Estimates for ideal, clean interfaces

- Bi4Se3(0001)/CrO2(101) stack: surrogate r2SCAN+rVV10 W_sep 0.65 J m⁻²
- Nb(100)/Ag2O(100) stack: surrogate r2SCAN+rVV10 (remark: this method failed a lab check: work of separation) W_sep 5.71 J m⁻²
- InTe(111)/MgAl2C2(0001) stack: surrogate r2SCAN+rVV10 (remark: this method failed a lab check: work of separation) W_sep 0.65 J m⁻²
- Nb3Sn(111)/BaMg2As2(0001) stack: surrogate r2SCAN+rVV10 (remark: this method failed a lab check: work of separation) W_sep 2.14 J m⁻²
- ThIr5(11-21)/WSi2(110) stack: surrogate r2SCAN+rVV10 W_sep 4.5 J m⁻²
- P6/mmm LaCu2(0001) on P63/mmc Os(10-10): surrogate r2SCAN+rVV10 W_sep 3.86 J m⁻²
- P63/mmc Dy(10-10) on P6/mmm ScB2(0001): surrogate r2SCAN+rVV10 W_sep 4.32 J m⁻²
- P6/mmm YGa2(11-20) on P-3m1 Zr5Te6(10-10): surrogate r2SCAN+rVV10 W_sep 1.6 J m⁻²
- I4/mcm Hf2Ge(112) on Pnma Pd3B(010): surrogate r2SCAN+rVV10 W_sep 4.35 J m⁻²
- Hf(0001) on Al2O3(11−20) (corundum structure): surrogate r2SCAN+rVV10 (remark: this method failed a lab check: a work of adhesion's change between two substrates) W_sep 2.3 J m⁻²
- Nb5Se4(110)/tetragonal MoO2(001) stack: surrogate r2SCAN+rVV10 W_sep 1.49 J m⁻²
- AgInSe2(110)/AgAlTe2(110) stack: surrogate r2SCAN+rVV10 W_sep 0.88 J m⁻²